Be3SeS2 (space group Cmc21), temperature: 300 by ML-r2SCAN+rVV10 => mean lattice thermal conductivity with one isotope of each element at 300 K by the Boltzmann equation in r2SCAN 61 W/(m K)
TaGaMnO6 (space group P42nm), at 300 K by ML-r2SCAN+U => isotopically pure lattice thermal conductivity 10.9 W/(m K)
Al4In3AgTl2S12 (space group P21) by ML-DFT (r2SCAN) => mean lattice thermal conductivity with one isotope of each element at 300 K by the Boltzmann equation in r2SCAN 0.42 W/(m K)
B4S4Br3Cl (space group P-1), temperature: 300 by ML-r2SCAN+rVV10 => mean lattice thermal conductivity with one isotope of each element at 300 K by the Boltzmann equation in r2SCAN 1.14 W/(m K)
Al2Ba2RbH11 (space group Cc), at 300 K by ML-DFT (r2SCAN) => isotopically pure lattice thermal conductivity 2.19 W/(m K)
Ga4C3 (space group R-3m) by ML-DFT (r2SCAN) => mean lattice thermal conductivity with one isotope of each element at 300 K by the Boltzmann equation in r2SCAN 14.3 W/(m K)
tin nitride (Sn3N4) (space group P-43m), temperature: 300 by ML-r2SCAN+rVV10 => mean lattice thermal conductivity with one isotope of each element at 300 K by the Boltzmann equation in r2SCAN 62 W/(m K)
Li2NdYBe4F16 (space group P-3m1), at 300 K by ML-DFT (r2SCAN) => isotopically pure lattice thermal conductivity 1.79 W/(m K)
Zn13Li6O16 (space group C2/c) by ML-DFT (r2SCAN) => mean lattice thermal conductivity with one isotope of each element at 300 K by the Boltzmann equation in r2SCAN 6.8 W/(m K)
Hf3SnTeO10 (space group P1), temperature: 300 by ML-DFT (r2SCAN) => mean lattice thermal conductivity with one isotope of each element at 300 K by the Boltzmann equation in r2SCAN 4.1 W/(m K)
arsenic trisulfide (As2S3) (space group P21/c), at 300 K by ML-r2SCAN+rVV10 => isotopically pure lattice thermal conductivity 3.3 W/(m K)
LuAu2ScSe4 (space group P21/c) by ML-r2SCAN+rVV10 => mean lattice thermal conductivity with one isotope of each element at 300 K by the Boltzmann equation in r2SCAN 0.84 W/(m K)
Mg2B12PH13 (space group Pm), at 300 K by ML-DFT (r2SCAN) => isotopically pure lattice thermal conductivity 1.38 W/(m K)
In3As2P (space group I-4m2), temperature: 300 by ML-DFT (r2SCAN) => mean lattice thermal conductivity with one isotope of each element at 300 K by the Boltzmann equation in r2SCAN 31.4 W/(m K)
SnAlAgS4 (space group P1) by ML-DFT (r2SCAN) => mean lattice thermal conductivity with one isotope of each element at 300 K by the Boltzmann equation in r2SCAN 1.66 W/(m K)
HgCu2GeTe2S2 (space group C2), at 300 K by ML-DFT (r2SCAN) => isotopically pure lattice thermal conductivity 1.56 W/(m K)
ordered Hg0.125Zn0.875Se (space group F-43m) by ML-DFT (r2SCAN) => mean lattice thermal conductivity with one isotope of each element at 300 K by the Boltzmann equation in r2SCAN 4.8 W/(m K)
BiRbSe2 (space group R-3m), at 300 K by ML-r2SCAN+rVV10 => isotopically pure lattice thermal conductivity 1.42 W/(m K)
Cs14Rb2Zn24SiSn7P32 (space group P-1) by ML-r2SCAN+rVV10 => mean lattice thermal conductivity with one isotope of each element at 300 K by the Boltzmann equation in r2SCAN 1.10 W/(m K)
YInS3 (space group P212121), at 300 K by ML-DFT (r2SCAN) => isotopically pure lattice thermal conductivity 1.24 W/(m K)
Bi2Fe3K9Se4S7 (space group P312), at 300 K by ML-r2SCAN+rVV10 => isotopically pure lattice thermal conductivity 0.79 W/(m K)
Sn2PaTl3S6 (space group C2/m), at 300 K by ML-DFT (r2SCAN) => isotopically pure lattice thermal conductivity 0.70 W/(m K)
In2AlPo3Cl3 (space group Pnnm), temperature: 300 by ML-r2SCAN+rVV10 => mean lattice thermal conductivity with one isotope of each element at 300 K by the Boltzmann equation in r2SCAN 0.99 W/(m K)
InBi2O2S2Cl (space group I4mm), temperature: 300 by ML-r2SCAN+rVV10 => mean lattice thermal conductivity with one isotope of each element at 300 K by the Boltzmann equation in r2SCAN 2.74 W/(m K)